Estimates, from a fitted model

# ML-estimated bulk modulus [GPa]; ML-estimated melting point [K]; ML-estimated modulus of elasticity [GPa]
In0.5282Rb0.0108Nb3Te4 72, 1600, 88
Cs2Li2MgSnCl10 17, 700, 23.0
Ca2Sr2Sb2O 49, 1700, 76
Zr2SeAs2 100, 2000, 125
Si2H2O5 33, 730, 66
NaLi3S2 37, 1300, 65
LuOs4P12 200, 1800, 262
LaSbO4 110, 2000, 128
Si0.03B0.97Ru3 310, 1900, 305
Co2SiC 220, 1600, 287
LaFeSe3 64, 1400, 70
Tm0.001Mg0.5Mo1.499O4 150, 1500, 175
HfTlF5 39, 860, 46.2
GdOsSb3 90, 1600, 121
Y0.05Eu0.95C2 (C2/c, #15) 49, 1600, 59
Ce25Ir49P33 170, 2000, 192